Machine-learning estimates, not calculations

a film of orthorhombic Ag2GeO3 (001) on SnSe (100) (Pnma) was studied in estimated r2SCAN+rVV10, where its W_sep equals 1.12 J/m2.

Within estimated r2SCAN+rVV10, a film of full-Heusler Co2MnSn (111) on rhombohedral B (10-11) (remark: this method failed a lab check: work of separation) is found to have a W_sep of 4.25 J/m2.

Within estimated r2SCAN+rVV10, a film of tetragonal Zr2Ni (110) on cubic ScPt (111) is found to have a W_sep of 3.37 J/m2.

a film of tetragonal YSi2 (103) on tetragonal CoPt (001) was studied in estimated r2SCAN+rVV10, where its W_sep equals 4.92 J/m2.

Within estimated r2SCAN+rVV10, a film of NaCl-type InTe (100) on cubic InAs (100) (remark: this method failed a lab check: work of separation) is found to have a W_sep of 0.77 J/m2.

a film of hexagonal TiB2 (0001) on tetragonal Zr3Si (110) was studied in estimated r2SCAN+rVV10, where its W_sep equals 7.15 J/m2.

Within estimated r2SCAN+rVV10, a film of B2 NdHg (111) on cubic InSb (111)A (remark: this method failed a lab check: work of separation) is found to have a W_sep of 1.8 J/m2.

Within estimated r2SCAN+rVV10, a film of cubic Nb3Ge (100) on cubic Nb3Al2C (100) is found to have a W_sep of 4.49 J/m2.

Within estimated r2SCAN+rVV10, a film of cubic CoAl (110) on rhombohedral TlErS2 (0001) (remark: this method failed a lab check: work of separation) is found to have a W_sep of 0.66 J/m2.

Within estimated r2SCAN+rVV10, a film of hexagonal Zr3Al3C5 (0001) on cubic GeTe (110) (remark: this method failed a lab check: work of separation) is found to have a W_sep of 1.62 J/m2.

Within estimated r2SCAN+rVV10, a film of tetragonal TiGa3 (112) on tetragonal SrCu2O2 (100) (remark: this method failed a lab check: work of separation) is found to have a W_sep of 1.75 J/m2.

Within estimated r2SCAN+rVV10, a film of cubic PtSn2 (111) on CsCl-type ErMg (111) is found to have a W_sep of 2.57 J/m2.